crystal; space group; case; functional; remark; result
ZnCuO2; Pm; (122)-oriented surface, from the bulk band edges; ML-r²SCAN; -; ionization potential (IP) 5.32 eV
AgBiO2; R-3m; Ag on Bi's site; ML-r2SCAN with HSE06 band edges; further charges may be stable; (−/0) thermodynamic transition level above the valence band edge 0.54 eV
W2MnGaB2; Pmn21; -; ML-r²SCAN; -; B0 245 GPa
Cd(0001) on a TaB(101) (CrB type) substrate; -; -; ML-r2SCAN+rVV10; this method failed a lab check; ideal work of separation 2.06 J/m2
RbLuAs2O7; P21/c; -; ML-HSE; -; estimated bandgap 5.65 eV
ordered Ba1.5Ca0.5Si; Ibam; point defect Fe_Ca, in the growth that favours it most; ML-r2SCAN with HSE06 band edges; further charges may be stable; formation energy with the Fermi level at midgap 1.70 eV
Ga3BO6; Pnma; (001)-oriented surface; ML-r²SCAN; -; ionization potential (IP) 7.40 eV
Nd3Y10Zn2As9Se2; P4/mmm; (113)-oriented surface; ML-r2SCAN+rVV10; -; specific surface energy 0.98 J/m2
In0.3125Al0.6875As0.1875P0.8125/Al0.0625Ga0.9375As on InP(001); -; -; ML-HSE06 + SOC; this method failed a lab check; VBO (In0.3125Al0.6875As0.1875P0.8125 − Al0.0625Ga0.9375As) -0.62 eV
Zr2B2N; R-3m; -; ML-GGA-PBEsol; -; B0 255 GPa
ZnS0.4375Se0.375Te0.1875/Al0.75Ga0.25As on AlAs(110); -; -; ML-HSE06 + SOC; this method failed a lab check; VBO (ZnS0.4375Se0.375Te0.1875 − Al0.75Ga0.25As) -0.45 eV
amorphous Te20Se80; -; -; ML-r2SCAN+rVV10; a learned potential made the glass; formation energy per atom (E_form) 0.10 eV per atom
Si2Ge2Te3S3; C2/c; (11-3)-oriented surface, from the bulk band edges; ML-r2SCAN+rVV10; -; ionization potential (IP) 5.44 eV
lanthanum orthovanadate; C2/c; -; ML-GW (G0W0@r2SCAN); -; estimated bandgap 5.31 eV
Ca3Hf in contact with a-SiO2; -; -; ML-r²SCAN; "a learned potential made the glass; this method failed a lab check"; metal gate effective work function 2.99 eV
Nb3Zn3Pt2W2; R3; -; ML-r²SCAN; -; estimated bandgap 0.00 eV